These calculated values have been blurred a little, so none is exact.

Turning to Be on Al's site next to Ga on Al's site in wurtzite AlN (P63mc), the approximate HSE06 (0/-1) thermodynamic transition level below the conduction band edge amounts to about 4.3 eV.
If approximate PBE0 is used for a pair made of a nitrogen atom occupying an oxygen lattice site and a silver atom occupying a zinc lattice site (N_O–Ag_Zn) in wurtzite ZnO (remark: at or just beyond a band edge in HSE06), the resulting (-1/-2) thermodynamic transition level below the conduction band edge is about -0.26 eV.
Using approximate HSE06, we find that the (0/-1) thermodynamic transition level below the conduction band edge for the selenium–vacancy pair (Vac_Si–Se_Si) in diamond cubic Si is about 0.2 eV.
The (-1/-2) thermodynamic transition level below the conduction band edge that approximate HSE06 assigns to a pair made of a nitrogen atom occupying an oxygen lattice site and a boron atom occupying a silicon lattice site (N_O–B_Si) in alpha-quartz SiO₂ is 1.7 eV.
The table lists the approximate HSE06 (0/-1) thermodynamic transition level below the conduction band edge for a pair made of a substitutional bismuth dopant and a substitutional gold dopant (Bi_Si–Au_Si) in diamond cubic Si as about 0.9 eV.
The table lists the approximate HSE06 (+2/+1) thermodynamic transition level below the conduction band edge for a pair made of a scandium atom occupying a hafnium lattice site and a nitrogen atom occupying an oxygen lattice site (Sc_Hf–N_O) in monoclinic ordered Hf₀.₅Zr₀.₅O₂ (Pc, no. 7, ordered alloy phase) as about 3.51 eV.
Our approximate HSE06 estimate of the donor ionization energy (+1/0) for a pair made of an indium vacancy defect and a gallium atom occupying an indium lattice site (Vac_In–Ga_In) in cubic In₂O₃ (remark: the host may rearrange around Ga_In–v_In(+1)) is about 2.4 eV.
With exchange and correlation described by approximate PBE0, the (0/-1) thermodynamic transition level below the conduction band edge for a scandium atom occupying an aluminum lattice site (Sc_Al) in wurtzite AlN (P6₃mc, no. 186) (remark: at or just beyond a band edge in HSE06) is about 0.0 eV.
We consider a pair made of a silicon atom occupying a boron lattice site and a beryllium atom occupying a boron lattice site (Si_B–Be_B) in hexagonal BN (remark: Be_B–Si_B(-2) may not be converged), for which the approximate HSE06 (0/-2) thermodynamic transition level below the conduction band edge is about 1.4 eV.
In this work, the (-1/-3) thermodynamic transition level below the conduction band edge for a pair made of a silicon atom occupying a zirconium lattice site and a gallium atom occupying a zirconium lattice site (Si_Zr–Ga_Zr) in monoclinic ZrO₂ (remark: some electrons of Ga_Zr–Si_Zr(-3) may be the host's own; the host may rearrange around Ga_Zr–Si_Zr(-3)) at the approximate HSE06 level is 0.10 eV.
If approximate HSE06 is used for a pair made of hydrogen in an interstitial position and a gallium atom occupying an aluminum lattice site (Hᵢ–Ga_Al) in alpha-Al₂O₃ (R3̄c, no. 167) (remark: some electrons of Ga_Al–H_i(-2) may be the host's own), the resulting (-1/-2) thermodynamic transition level below the conduction band edge is 0.03 eV.
System: Mo on In's site next to interstitial O in bixbyite In2O3 (Ia-3); functional: approximate HSE06; (+3/+1) thermodynamic transition level below the conduction band edge: 1.9 eV.
Within the approximate HSE06 approximation, the (+2/+1) thermodynamic transition level below the conduction band edge for a pair made of an oxygen vacancy defect and a silicon atom occupying an yttrium lattice site (Vac_O–Si_Y) in bixbyite Y₂O₃ takes the value about 1.67 eV.
For reference, the approximate HSE06 (+2/+1) thermodynamic transition level below the conduction band edge for a substitutional selenium dopant (Se_Si) in diamond cubic Si (Fd3̄m, no. 227) is about 0.37 eV.
The approximate PBE0 result for the (-2/-4) thermodynamic transition level below the conduction band edge of a pair made of a scandium vacancy defect and a zirconium atom occupying a scandium lattice site (Vac_Sc–Zr_Sc) in cubic Sc₂O₃ (Ia3̄, no. 206) (remark: at or just beyond a band edge in HSE06) is 0.6 eV.
